Surrogate-model predictions

Ag(110) covered by PdCoO₂(0001) by ML-r²SCAN+rVV10 => separation work 2.87 J m-2
TiW(110) [bcc (110)] covered by CaAg(001) by ML-r²SCAN+rVV10 => separation work 2.22 J m-2
K₂SiF₆(110) covered by MgPd(110) by ML-r²SCAN+rVV10 (remark: this method failed a lab check: work of separation) => separation work 0.36 J m-2
YCu₅(101̄0) covered by Ag₃Sn(021) by ML-r²SCAN+rVV10 => separation work 2.31 J m-2